Formula & Symmetry & Functional & Estimated band gap Eg [eV] \\
\hline
Nb2SiTe2 & I4/mmm & ML-HSE & 0.00 \\